Machine-learning estimates (not simulated directly).

rhombohedral GaIn2Mg (space group No. 160) was studied in ML-r2SCAN meta-GGA, where its intrinsic resistivity at 300 K equals 12 micro-ohm cm.
a-Si0.54Mg0.4B0.06O0.57N0.67 was studied in ML-r2SCAN meta-GGA (remark: a learned potential made the glass), where its dielectric constant κ (static) equals 9.
Sc4Zn3In (space group R-3m) was studied in ML-r2SCAN meta-GGA, where its plasma frequency ω_p equals 3.6 eV.
Within ML-r2SCAN meta-GGA, cubic MgYKCl6 (space group No. 204) (evaluated at temperature T = 300 K) is found to have an isotopically pure κ_ph of 0.7 W m⁻¹ K⁻¹.
an iron rhodium (100) (Pm-3m) contact to Cu2SiS3(010) (Cc) was studied in ML-r²SCAN+rVV10 with HSE06 band edges (remark: this method failed a lab check), where its electron injection barrier equals 1.5 eV.
Within ML-HSE06 hybrid DFT, TlRbAgBr4 (space group Cmcm) is found to have an estimated bandgap of 0.0 eV.
Within ML-r2SCAN meta-GGA, Li4Y12Lu4Sn2N15 (space group R-3m) is found to have a plasma frequency ω_p of 2.7 eV.
Within ML-r2SCAN meta-GGA, a dilute Sc impurity in cubic Cu (space group No. 225) is found to have a solution energy referenced to the solute's elemental chemical potential of 0.0 eV.